| Formula | Space group | Theory | Bulk resistivity times mean free path along the axis where the product is largest [×10⁻¹⁶ Ω m²] |
|---|---|---|---|
| SrCa3Co | Amm2 | ML-DFT (r2SCAN) | 57 |
| Hf3Co8In | P3m1 | ML-DFT (r2SCAN) | 20.6 |
| ScNb2V9 | R-3m | ML-DFT (r2SCAN) | 20.6 |
| Dy2SbSe | R-3m | ML-r²SCAN+rVV10 | 20.0 |
| Y5Zn2Se2 | Cmce | ML-DFT (r2SCAN) | 51 |
| Li2Hf4Sb4ON | P2/m | ML-r²SCAN+U | 175 |
| Y2Mg3Ga4Co3Ag7 | Cmm2 | ML-DFT (r2SCAN) | 33.8 |
| Y5ZnAu | C2/c | ML-DFT (r2SCAN) | 52 |
| Nb4PtAl | R-3 | ML-DFT (r2SCAN) | 19.2 |
| YAgSn2 | P21/m | ML-DFT (r2SCAN) | 73 |
| ordered Mg0.5Zn0.5Ga | Cmcm | ML-DFT (r2SCAN) | 14.4 |
| Cr2Co6As2Ir4Pt | P-6m2 | ML-DFT (r2SCAN) | 30.8 |
| Y8Mg3ZnCu12Ag4Au12 | P4/nmm | ML-DFT (r2SCAN) | 25.1 |
| ZrTaCo2 | Amm2 | ML-DFT (r2SCAN) | 19.6 |
| AuSn3In3 | R-3 | ML-DFT (r2SCAN) | 17.3 |
| Y3Co8Ni | R3m | ML-DFT (r2SCAN) | 22.6 |